ML estimates (not simulated directly):

We ran ML-r2SCAN with HSE06's shift on amorphous Ni83Al17 oxide (remark: a learned potential made the glass; this method failed a lab check) and found that its estimated Tauc gap is 4.03 eV.
We ran ML-r2SCAN with HSE06's shift on amorphous Si49Al38P13 oxide (remark: a learned potential made the glass; this method failed a lab check) and found that its estimated Tauc gap is 6.77 eV.
When amorphous Hf75Y25 oxide is calculated with ML-r2SCAN with HSE06's shift (remark: a learned potential made the glass; this method failed a lab check), the estimated Tauc gap is 5.50 eV.
When glassy silicon germanium titanium oxide (Si₀.₅₆Ge₀.₃₃Ti₀.₁₁O₂) is calculated with ML-r2SCAN with HSE06's shift (remark: a learned potential made the glass; this method failed a lab check), the estimated Tauc gap is 5.22 eV.